Approximate values: calculated results with some random noise added.

Modelling the complex formed by an interstitial H atom and a Si-for-B substitution in h-BN (No. 194) with approximate HSE06, one finds that the metastable E_c − ε(+2/+1) is 3.18 eV.
In the approximate HSE06 description of the complex formed by a C-for-O substitution and a C-for-O substitution in m-HfO2 (remark: C_O–C_O(+6) may not be converged; a level of C_O–C_O may be missing), the metastable E_c − ε(+6/+5) is 2.24 eV.
With the approximate HSE06 functional, the metastable E_c − ε(-1/-2) for the complex formed by a Mg-for-Hf substitution and a La-for-Hf substitution in ZrHfO4 (No. 7, alloy in an ordered configuration) works out to about 3.7 eV.
At the approximate HSE06 level, the metastable E_c − ε(+2/+1) for the complex formed by a La-for-Hf substitution and a C-for-O substitution in o-HfO2 (No. 29) is about 3.47 eV.
Evaluating the metastable E_c − ε(+1/0) for the complex formed by a Zr-for-La substitution and a Ge-for-La substitution in hexagonal La2O3 (remark: Ge_La–Zr_La(0) has rearranged away from the named sites; the host may rearrange around Ge_La–Zr_La(0)) with approximate HSE06 gives 2.93 eV.
Going by approximate HSE06, the metastable E_c − ε(+1/0) for Ge on La's site next to Zr on La's site in hexagonal La2O3 (P-3m1) (remark: Ge_La–Zr_La(0) has rearranged away from the named sites; the host may rearrange around Ge_La–Zr_La(0)) should be 2.5 eV.
Checked the approximate HSE06 metastable E_c − ε(0/-1) for the complex formed by an interstitial O atom and Si on the N site in beta-Si3N4 (remark: Si_N–O_i can rearrange into a lower defect) and got about 3.67 eV.
The metastable E_c − ε(+3/+2) obtained with approximate HSE06 for As on Si's site next to interstitial Si in diamond cubic Si (Fd-3m) is about 0.97 eV.
We consider the complex formed by the O self-interstitial and an interstitial H atom in C-type Y2O3, for which the approximate HSE06 metastable E_c − ε(+1/0) is about 3.4 eV.
At the approximate HSE06 level, the metastable E_c − ε(0/-1) for F on O's site next to a vacancy of O in hexagonal La2O3 (P-3m1) is -0.22 eV.
Density functional theory with approximate HSE06 puts the metastable E_c − ε(-1/-2) for the complex formed by a Hf-for-Al substitution and a C-for-O substitution in sapphire (Al2O3) at about 0.5 eV.
